Estimates, from a fitted model

Columns: ML-estimated Debye temperature θ_D [K]; ML-estimated bulk modulus [GPa]
ZrGd2O5: 416 140
HfSiPt2: 257 210
CuSbS: 255 63
Nb0.4Ce0.6: 150 50
Hf2MoC3: 599 270
LaLu3S6: 270 78
MnV4H6: 565 140
Rb2CaV2O6Br2 (Cmm2): 238 26
As5Co2EuRb9: 135 18
Nd14Ag3Ru6Se36: 226 71
YNiGe2: 340 110
LaCu0.4Te1.97Se0.03: 213 54
SrFe2Si2: 384 80
MgC6: 691 140
Ni6Co6N: 428 210
Ni0.3Pd0.7P: 329 150
YbO2: 399 180
LaSi2Os1.9Fe0.1: 318 140
GePr2Te3: 214 52
K4SiS4: 229 21
EuCo3Si2: 432 140
BaCoP (P213): 300 73
K2Cr3P3: 279 39
CePt2: 223 160
YInPb2: 154 52
InGaAsSe4F: 190 27
Na3C60: 803 120
Gd3In4Cu4: 242 75
HgGe2(GaO4)2: 302 79
SeF4 (P212121): 186 11
TlPPd2: 183 100
Pb0.828Sn0.092Pd0.888Na0.192: 179 79